Estimated by a model fitted to DFT

Calculations on the As_Ga-P_N pair in wurtzite GaN with ML-predicted HSE06 yield a complex binding energy, As_Ga(+2) + P_N(0) → As_Ga–P_N(+2) of 0.43 eV.
With surrogate HSE06, we obtain for sulfur on the oxygen site paired with a Ti_In substitution in bixbyite In2O3 an association energy for S_O(0) + Ti_In(+1) → S_O–Ti_In(+1) of 0.05 eV.
With ML-HSE06, we obtain for Cl on the C sublattice next to Sc at a site normally held by Si in 4H-SiC [P63mc] a binding energy of the neutral pair of 3.44 eV.
With surrogate HSE06, we obtain for a complex of bromine replacing a germanium atom and interstitial lithium in germanium a neutral complex dissociation energy of 0.69 eV.
Calculations on the nearest-neighbour configuration of a single Ba atom replacing Si and Zr on the Si sublattice in beta-Si3N4 with ML-estimated HSE06 yield a binding energy (positive if they attract) (Fermi level at the valence band's top) of 0.58 eV.
Calculations on the nearest-neighbour configuration of one Mg atom in place of a host Ge atom and one Na atom in an interstitial position in argutite (GeO2) with ML-estimated HSE06 (remark: shallow levels aren't counted) yield a transition level below conduction band (0/-1) of 2.98 eV.
Calculations on Nb on Hf's site next to Zr on Hf's site in m-HfO2 with ML-estimated HSE06 yield a binding energy associated with Nb_Hf(0) + Zr_Hf(0) → Nb_Hf–Zr_Hf(0) of 0 eV.
Calculations on La migration by the interstitial mechanism in BN [P63/mmc] (hexagonal, charge +1) with ML-predicted r2SCAN yield an energy barrier for diffusion (excluding formation) of 0.39 eV.
Calculations on a vacancy on the Ga site beside a Lu atom occupying a Ga site in zinc-blende GaP [F-43m] with ML-HSE06 yield a binding energy (positive if they attract) (Fermi level at the conduction band's bottom) of 0.32 eV.
With ML-HSE06, we obtain for Be on the B site next to substitutional W on the B sublattice in cubic BAs [F-43m] (remark: shallow levels aren't counted) a +1/0 thermodynamic level below the CBM of 0.74 eV.
Calculations on one K atom in place of a host Zr atom as a nearest neighbour of interstitial K in monoclinic ZrO2 [P21/c] with estimated HSE06 yield a charge-neutral pair binding energy of 4.83 eV.
With surrogate r²SCAN, we obtain for vanadium migration by the interstitial mechanism in Sc2O3 [Ia-3] (bixbyite, charge +1) a migration barrier of 1.89 eV.
With surrogate HSE06, we obtain for interstitial C next to interstitial Si in c-Si an association energy for C_i(0) + Si_i(0) → C_i–Si_i(0) of 3.27 eV.
Calculations on an interstitial O atom with one Sn atom in place of a host Zn atom as its nearest neighbour in zinc-blende ZnTe with surrogate HSE06 yield an equilibrium binding energy at the conduction band's bottom of 0.2 eV.
Calculations on a Be_Ga substitution beside an As_Ga substitution in β-Ga2O3 with surrogate HSE06 yield a binding energy at E_F = the conduction band's bottom of 0.14 eV.
With surrogate HSE06, we obtain for Cd substituting for Al next to a W_Al substitution in wurtzite AlN a binding energy of the -2 complex of -0.31 eV.
With ML-HSE06, we obtain for zinc substituting for yttrium beside a boron atom occupying an yttrium site in bixbyite Y2O3 (remark: shallow levels aren't counted) a +1/0 level, VBM-referenced of 1.15 eV.
Calculations on the Na_i defect adjacent to Y at a site normally held by Al in theta-Al2O3 with surrogate HSE06 (remark: shallow levels aren't counted) yield a thermodynamic charge transition level (+1/-1) from the valence band of 6.07 eV.
With ML-predicted HSE06, we obtain for Al on Hf's site next to Hf on O's site in Hf0.5Zr0.5O2 in hafnia's polar orthorhombic form, with Hf and Zr in alternate (001) planes a binding energy when E_F lies at the conduction band's bottom of 0.78 eV.
With estimated HSE06, we obtain for Li on Ti's site next to Y on Ti's site in rutile TiO2 [P42/mnm] a pair binding energy at total charge -2 of 0.22 eV.
With ML-HSE06, we obtain for substitutional Ge on the Si site paired with the Hf interstitial at nearest-neighbour distance in hafnon (HfSiO4) a pair binding energy (Ge_Si(0) + Hf_i(+1) → Ge_Si–Hf_i(+1)) of 2 eV.
Calculations on As on Ga's site next to interstitial vanadium (V, which isn't a vacancy) in InGaZnO4 [P2/m] (an ordered alloy) with ML-hybrid DFT (HSE06) yield a binding energy (positive if they attract) (As_Ga(+2) + vanadium_i(+2) → As_Ga–vanadium_i(+4)) of -1.06 eV.
With surrogate HSE06, we obtain for C on the O sublattice immediately neighbouring Ga substituting for Al in rhombohedral perovskite LaAlO3 (remark: shallow levels aren't counted) a transition level above valence band (+2/0) of 2.67 eV.
Calculations on the +3 state of the W interstitial in BeO [P63mc] (wurtzite) with ML-estimated HSE06 yield an activation energy for migration of 2.44 eV.
Calculations on the Cl_As-Ti_Ga complex in zinc-blende GaAs [F-43m] with ML-HSE06 yield a binding energy (positive if they attract) (between neutral defects) of 0.64 eV.
With ML-estimated HSE06, we obtain for a complex of an interstitial O atom and Lu at a site normally held by Si at nearest-neighbour separation in alpha-quartz SiO2 (remark: shallow levels aren't counted) a 0/-1 transition level relative to the CBM (downward) of 4.96 eV.
Calculations on the Hf_Ga-Si_In complex in In0.5Ga0.5As, with In and Ga in alternate (001) planes (the real alloy is mostly random) with estimated HSE06 yield a reaction energy gain for Hf_Ga(+1) + Si_In(+1) → Hf_Ga–Si_In(+2) of -0.23 eV.
Calculations on Cu-site C with an adjacent Cu vacancy in Cu (fcc) with ML-r2SCAN yield a migration barrier of 1.12 eV.
With ML-estimated HSE06, we obtain for Ga at a C site paired with a F_i interstitial in C [Fd-3m] (remark: shallow levels aren't counted) a ε(0/-1) measured down from the conduction band edge of 3.69 eV.
Calculations on interstitial Se atoms [0] in zinc-blende InP with ML-estimated r2SCAN yield a kinetic barrier to long-range diffusion of 0.91 eV.
With estimated HSE06, we obtain for one P atom in place of a host Cd atom with the Sr_Cd substitutional defect as its nearest neighbour in zinc-blende CdTe a pair binding energy at total charge +1 of 0.33 eV.
With ML-estimated HSE06, we obtain for a complex of Li in place of one Al atom and Sn substituting for Al in zinc-blende AlAs a binding energy for E_F pinned at the valence band's top of 0.18 eV.